Properties predicted by machine learning for known or invented materials.

C₉H₆N₆ [P-1] by ML-r2SCAN+rVV10 => 44 component of the elastic stiffness tensor in Voigt notation 8.7 GPa
Pt₁₃Ni₂La₃ [P6/mmm] by ML-DFT-r2SCAN => 44 component of the elastic stiffness tensor in Voigt notation 67.1 GPa
NaRb₇Ge₈ [Pa-3] by ML-DFT-r2SCAN => 44 component of the elastic stiffness tensor in Voigt notation 7.1 GPa
CaVPtSi2 [I-4m2] by ML-DFT-r2SCAN => 44 component of the elastic stiffness tensor in Voigt notation 70.9 GPa
Sn₆Fe₄Ca₃C [P6₃mc] by ML-DFT-r2SCAN => 44 component of the elastic stiffness tensor in Voigt notation 37.5 GPa
AgCuS4 [P2/c] by ML-DFT-r2SCAN => 44 component of the elastic stiffness tensor in Voigt notation 17.9 GPa
Ba₂VMnSi₄ [P4mm] by ML-DFT-r2SCAN => 44 component of the elastic stiffness tensor in Voigt notation 37.7 GPa
Ta4Ti3Nb5IrW2 [P-3m1] by ML-DFT-r2SCAN => 44 component of the elastic stiffness tensor in Voigt notation 56.9 GPa